Cr₂O₈PbTe [Cmmm] by ML-HSE06 → optical permittivity ε_opt 4.92
C₂Ca₂HfNNi₂ [Pnma] by ML-r2SCAN → bulk elastic modulus 125 GPa